{"compound": "tetragonal Cu₂HgGeS₄(110)/monoclinic Ga₂Se₃(010) interface", "method": "ML-r2SCAN+rVV10 with HSE06 band edges", "valence offset (film less substrate) [eV]": 0.13}
{"compound": "Cm AlGa3N4(010) [wurtzite (11-20)] on R-3 MgPSe3(0001)", "method": "ML-r2SCAN+rVV10 with HSE06 band edges", "valence offset (film less substrate) [eV]": 0.42}
{"compound": "I4/mmm Sr2TiO4(001) on Im-3 IrAs3(100)", "method": "ML-r2SCAN+rVV10 with HSE06 band edges", "valence offset (film less substrate) [eV]": -3.07}
{"compound": "tetragonal YPO₄(100)/cubic Ar(110) interface", "method": "ML-r2SCAN+rVV10 with HSE06 band edges", "valence offset (film less substrate) [eV]": 2.51}
{"compound": "P-3m1 MgI2(0001) on Fd-3m Lu2Ti2O7(110)", "method": "ML-r2SCAN+rVV10 with HSE06 band edges", "valence offset (film less substrate) [eV]": 0.24}
{"compound": "Pbcn AlTaO4(010) on R-3c TeO3(10-11)", "method": "ML-r2SCAN+rVV10 with HSE06 band edges", "valence offset (film less substrate) [eV]": 0.62}
{"compound": "monoclinic La₂Si₂O₇(011)/monoclinic Nb₂O₅(100) interface", "method": "ML-r2SCAN+rVV10 with HSE06 band edges", "valence offset (film less substrate) [eV]": 0.69}
{"compound": "Pa-3 SrN2O6(110) on Pmc21 AlGaN2(100) [wurtzite (11-20)]", "method": "ML-r2SCAN+rVV10 with HSE06 band edges", "valence offset (film less substrate) [eV]": -2.69}
{"compound": "tetragonal Cu₂ZnGeS₄(001)/tetragonal AlInAs₂(112) [zincblende (110)] interface", "method": "ML-r2SCAN+rVV10 with HSE06 band edges", "valence offset (film less substrate) [eV]": 0.18}
{"compound": "orthorhombic SrCaSi(001)/monoclinic MgWO₄(010) interface, coincidence cell 2", "method": "ML-r2SCAN+rVV10 with HSE06 band edges", "valence offset (film less substrate) [eV]": 4.30}
{"compound": "cubic Ge(100)/tetragonal SnO₂(100) interface", "method": "ML-r2SCAN+rVV10 with HSE06 band edges", "valence offset (film less substrate) [eV]": 3.38}
{"compound": "Fm-3m BaO(100) on P4/nmm LaOF(001)", "method": "ML-r2SCAN+rVV10 with HSE06 band edges", "valence offset (film less substrate) [eV]": 1.34}
{"compound": "orthorhombic PbBr₂(101)/cubic InP(110) interface", "method": "ML-r2SCAN+rVV10 with HSE06 band edges", "valence offset (film less substrate) [eV]": -1.72}
{"compound": "cubic GaP(110)/orthorhombic SrBi₂Ta₂O₉(100) interface, coincidence cell 2", "method": "ML-r2SCAN+rVV10 with HSE06 band edges", "valence offset (film less substrate) [eV]": 2.36}
{"compound": "orthorhombic Sb₂Se₃(100)/tetragonal ZrO₂(100) interface, coincidence cell 2", "method": "ML-r2SCAN+rVV10 with HSE06 band edges", "valence offset (film less substrate) [eV]": 2.15}
{"compound": "tetragonal InGaSb₂(100) [zincblende (110)]/palmierite-type Sr₃V₂O₈(01-12) interface", "method": "ML-r2SCAN+rVV10 with HSE06 band edges", "valence offset (film less substrate) [eV]": 3.90}
{"compound": "orthorhombic Bi₂SiO₅(100)/tetragonal BaTe₂(101) interface", "method": "ML-r2SCAN+rVV10 with HSE06 band edges", "valence offset (film less substrate) [eV]": -2.75}
{"compound": "hexagonal BN(0001)/orthorhombic RuSb₂(010) interface", "method": "ML-r2SCAN+rVV10 with HSE06 band edges", "valence offset (film less substrate) [eV]": -1.58}
{"compound": "cubic PbSe(100)/rhombohedral InBO₃(10-14) interface", "method": "ML-r2SCAN+rVV10 with HSE06 band edges", "valence offset (film less substrate) [eV]": 3.34}
{"compound": "monoclinic ZrS₃(001)/rhombohedral AgScO₂(0001) interface", "method": "ML-r2SCAN+rVV10 with HSE06 band edges", "valence offset (film less substrate) [eV]": -1.17}
{"compound": "cubic KMgF₃(100)/cubic Ba₂MgWO₆(110) interface", "method": "ML-r2SCAN+rVV10 with HSE06 band edges", "valence offset (film less substrate) [eV]": -2.83}
{"compound": "monoclinic Zn₃Mo₂O₉(001)/cubic SrF₂(111) interface", "method": "ML-r2SCAN+rVV10 with HSE06 band edges", "valence offset (film less substrate) [eV]": 2.51}
{"compound": "tetragonal ZnF₂(100)/cubic SiGe(110) interface", "method": "ML-r2SCAN+rVV10 with HSE06 band edges", "valence offset (film less substrate) [eV]": -5.13}
{"compound": "trigonal HfS₂(0001)/hexagonal BeO(10-10) interface", "method": "ML-r2SCAN+rVV10 with HSE06 band edges", "valence offset (film less substrate) [eV]": 1.51}
{"compound": "P-3m1 SnS2(0001) on R3c BiAlO3(11-20)", "method": "ML-r2SCAN+rVV10 with HSE06 band edges", "valence offset (film less substrate) [eV]": 0.01}
{"compound": "InSe(0001) (P6₃/mmc)/tetragonal PtS(100) interface", "method": "ML-r2SCAN+rVV10 with HSE06 band edges", "valence offset (film less substrate) [eV]": -0.70}
{"compound": "monoclinic YNbO₄(010)/orthorhombic ScAlN₂(110) [wurtzite (10-10)] interface", "method": "ML-r2SCAN+rVV10 with HSE06 band edges", "valence offset (film less substrate) [eV]": -2.36}
{"compound": "cubic Xe(111)/tetragonal CuAlS₂(101) interface", "method": "ML-r2SCAN+rVV10 with HSE06 band edges", "valence offset (film less substrate) [eV]": -2.12}
{"compound": "cubic CsF(100)/tetragonal SrAu₂O₄(110) interface", "method": "ML-r2SCAN+rVV10 with HSE06 band edges", "valence offset (film less substrate) [eV]": -2.20}
{"compound": "trigonal Si₃N₄(10-10)/hexagonal CdS(0001)A interface, coincidence cell 2", "method": "ML-r2SCAN+rVV10 with HSE06 band edges", "valence offset (film less substrate) [eV]": -0.33}
{"compound": "fluorite CaF₂(110)/orthorhombic Ag₃PS₄(100) interface", "method": "ML-r2SCAN+rVV10 with HSE06 band edges", "valence offset (film less substrate) [eV]": -3.70}
{"compound": "cubic SrSe(100)/cubic Si(111) interface", "method": "ML-r2SCAN+rVV10 with HSE06 band edges", "valence offset (film less substrate) [eV]": -1.87}